Rough figures, taken from calculations and perturbed at random.

Applied to crystalline MoW on amorphous HfO2 with 2 O/nm² between them (remark: a learned potential made the glass), approximate r²SCAN gives the work of separation W_sep without relaxation as 3.0 J/m².
The upper bound for the barrier height of long-range 3-D migration obtained with approximate r²SCAN for interstitial Mo (Mo_i) diffusion in rutile GeO2 (charge state +5, unpaired electrons: 1) (remark: r2SCAN's barrier changed by +0.49 eV from the smaller supercell to the larger, so it may not be converged in the cell's size) is about 2.89 eV.
With the approximate HSE06 functional, the (0/+) donor level below the conduction band for the complex formed by C substituting for O and a H interstitial defect in alpha-Al2O3 works out to about 5.71 eV.
Approximate r²SCAN+rVV10 with HSE06 band edges predicts the band offset VBM(InSb) − VBM(AlF3) for F-43m InSb(110) on R-3c AlF3(01-12) to be about 7.78 eV.
Estimated impurity segregation energy (interface minus bulk GaAs) for Mn replacing Al or Ga at the interface of Al0.5Ga0.5As grown on GaAs(001) (sheet concentration of 1.56×10¹⁴ atoms/cm²) (approximate HSE06): about 0.0 eV.
For a system consisting of Pb(111) on Al-ended Ta2AlC(0001) (211 MAX structure), the approximate r²SCAN+rVV10 reversible work per unit area to separate the interface into two free surfaces is about 1.2 J/m².
Here the band offset CBM(InSe) − CBM(MgAl2Se4) for R3m InSe(0001) on R-3m MgAl2Se4(0001) is given by approximate r²SCAN+rVV10 with HSE06 band edges as about -1.34 eV.
According to approximate HSE06, the complex binding energy (neutral defects, > 0 is attractive) for the complex formed by F substituting for O and a H interstitial defect in α-Al2O3 equals about 3.94 eV.
Within the approximate HSE06 approximation, the (0/+) donor level below the conduction band for the complex formed by Ge substituting for Si and vanadium substituting for Si in 4H-SiC takes the value 1.87 eV.
Modelling the interface between InAs and the GaSb(001) substrate with approximate HSE06, one finds that the band offset VBM(InAs) − VBM(GaSb) is about -0.35 eV.
The conduction-edge offset (In0.6Si0.4O1.7 relative to GaN) obtained with approximate r²SCAN with hybrid band edges for the interface between In0.6Si0.4O1.7 and GaN (remark: a learned potential made the glass; this method failed a lab check: barrier for electrons) is 0.17 eV.
